Properties predicted by machine learning for materials that may not exist:

monoclinic Ca2DyTaO6 (space group P2_1/c); ML-r2SCAN; CBM effective mass: 0.99 m_e